Estimates, from a fitted model

Columns: ML-estimated elastic stiffness constant C11 [GPa]; ML-estimated shear modulus [GPa]
Mo0.9Mn0.1 | 436 118
Nd0.6Ho0.4 | 61 18.6
B2 C5 Mg7 | 197 59
Ca6 N7 Na9 | 116 35.2
Cd3As1.8Ni0.2 | 85 21.8
Ga3 La1 | 111 39.4
Mg1 O9 Sr3 Ta2 | 264 88
PdOsF6 | 47.6 15.5